Estimated by a model fitted to DFT

{"compound": "Bi(0001) on BN(110) (zinc blende structure)", "method": "surrogate r²SCAN+rVV10", "remark": "this method failed its lab check", "ideal work of separation (W_sep) [J m-2]": 0.5}
{"compound": "Ce (001)/β-NaFeO2-structured LiGaO₂ (100) interface", "method": "surrogate r²SCAN+rVV10", "remark": "this method failed a lab check: a work of adhesion's change between two substrates", "ideal work of separation (W_sep) [J m-2]": 2.4}
{"compound": "tetragonal CdZnTe₂ (001) [zincblende (100)] on top of tetragonal CdSnAs₂ (100)", "method": "surrogate r²SCAN+rVV10", "separation work [J m-2]": 0.4}
{"compound": "PbFCl-type LaSF (001) on top of perovskite KMgH₃ (110)", "method": "surrogate r²SCAN+rVV10", "separation work [J m-2]": 1}
{"compound": "Sr (111)/N-ended ε-Fe2N-structured Ta₂N (0001) interface", "method": "surrogate r²SCAN+rVV10", "remark": "this method has passed no lab check, and failed one on pairs that react", "ideal work of separation (W_sep) [J m-2]": 2.3}
{"compound": "cubic LaSb (100) on top of tetragonal Ba₃SiO₅ (001)", "method": "surrogate r²SCAN+rVV10", "remark": "this method failed a lab check: work of separation", "separation work [J m-2]": 0.7}
{"compound": "tetragonal Ni₃P (110) on top of cubic BaF₂ (111)", "method": "surrogate r²SCAN+rVV10", "remark": "this method failed a lab check: work of separation", "separation work [J m-2]": 0.5}
{"compound": "P6/mmm VB2(10-12) on Fd-3m YNi2(111)", "method": "surrogate r²SCAN+rVV10", "separation work [J m-2]": 4}
{"compound": "cubic YH₂ (111) on top of cubic CoSi (100)", "method": "surrogate r²SCAN+rVV10", "separation work [J m-2]": 2.4}
{"compound": "fcc Co (111) on top of rhombohedral BiI₃ (0001)", "method": "surrogate r²SCAN+rVV10", "remark": "this method failed a lab check: work of separation", "separation work [J m-2]": 1}
{"compound": "cubic HoTl (111) on top of trigonal HfS₂ (0001)", "method": "surrogate r²SCAN+rVV10", "remark": "this method failed a lab check: work of separation", "separation work [J m-2]": 1.4}
{"compound": "cubic ScAs (100) on top of orthorhombic TiSi (001)", "method": "surrogate r²SCAN+rVV10", "separation work [J m-2]": 1.3}
{"compound": "P63/m Ti3Se4(10-10) on P-3m1 Li2CeP2(0001)", "method": "surrogate r²SCAN+rVV10", "remark": "this method failed a lab check: work of separation", "separation work [J m-2]": 1}
{"compound": "R-3m PtCoO2(01-12) on Pm-3m YMg(111)", "method": "surrogate r²SCAN+rVV10", "separation work [J m-2]": 3}
{"compound": "SiO₂ (001) [P4₁2₁2] on top of tetragonal BaWO₄ (001)", "method": "surrogate r²SCAN+rVV10", "separation work [J m-2]": 1.7}
{"compound": "rhombohedral Ti₈C₅ (0001) on top of cubic Mo₃Ge (111)", "method": "surrogate r²SCAN+rVV10", "separation work [J m-2]": 4.5}
{"compound": "Tl (0001)/rock salt-structured HfC (001) interface", "method": "surrogate r²SCAN+rVV10", "remark": "this method has passed no lab check, and failed one on pairs that react", "ideal work of separation (W_sep) [J m-2]": 1.2}
{"compound": "sulvanite-type Cu₃TaTe₄ (100) on top of rock-salt MgO (100)", "method": "surrogate r²SCAN+rVV10", "separation work [J m-2]": 0.6}
{"compound": "I4/mmm TiAl3(112) on Cmcm MgTi2O5(110)", "method": "surrogate r²SCAN+rVV10", "remark": "this method failed a lab check: work of separation", "separation work [J m-2]": 1.4}
{"compound": "P6/mmm NdGa2(10-12) on P63/mmc SrAgP(10-10)", "method": "surrogate r²SCAN+rVV10", "remark": "this method failed a lab check: work of separation", "separation work [J m-2]": 1.7}
{"compound": "cubic Ag₃PO₄ (110) on top of tetragonal Pb₂ZrTiO₆ (100) [perovskite (110)]", "method": "surrogate r²SCAN+rVV10", "separation work [J m-2]": 1.4}
{"compound": "cubic LaSb (100) on top of orthorhombic Pb₃O₄ (100)", "method": "surrogate r²SCAN+rVV10", "remark": "this method failed a lab check: work of separation", "separation work [J m-2]": 1.5}
{"compound": "Pb (001)/TiO₂ (101) (rutile type) interface", "method": "surrogate r²SCAN+rVV10", "remark": "this method failed a lab check: a work of adhesion's change between two substrates", "ideal work of separation (W_sep) [J m-2]": 0.5}
{"compound": "trigonal Ta₂C (10-10) on top of fcc Pd (111)", "method": "surrogate r²SCAN+rVV10", "separation work [J m-2]": 5.7}
{"compound": "C49 ZrSi₂ (021) on top of tetragonal Ti₂N (110)", "method": "surrogate r²SCAN+rVV10", "separation work [J m-2]": 3.7}
{"compound": "Chevrel-phase Mo₃Te₄ (11-20) on top of fcc Pt (111)", "method": "surrogate r²SCAN+rVV10", "separation work [J m-2]": 2.1}
{"compound": "Fm-3m Ag(111) on P-3m1 AgScSe2(10-10)", "method": "surrogate r²SCAN+rVV10", "remark": "this method failed a lab check: work of separation", "separation work [J m-2]": 1.1}
{"compound": "Im-3m Cs(110) on Pnnm Pd2B(010)", "method": "surrogate r²SCAN+rVV10", "separation work [J m-2]": 1.2}
{"compound": "cubic CoAl (100) on top of orthorhombic Au₂O₃ (110)", "method": "surrogate r²SCAN+rVV10", "remark": "this method failed a lab check: work of separation", "separation work [J m-2]": 5.5}
{"compound": "rhombohedral Bi₄Se₃ (0001) on top of monoclinic NbSb₂ (20-1)", "method": "surrogate r²SCAN+rVV10", "separation work [J m-2]": 0.5}
{"compound": "CuZn (110)/rutile-structured OsO₂ (110) interface", "method": "surrogate r²SCAN+rVV10", "remark": "this method has passed no lab check, and failed one on pairs that react", "ideal work of separation (W_sep) [J m-2]": 1.9}
{"compound": "I41/a BaMoO4(101) on P21/c SrNb2O6(101)", "method": "surrogate r²SCAN+rVV10", "separation work [J m-2]": 0.9}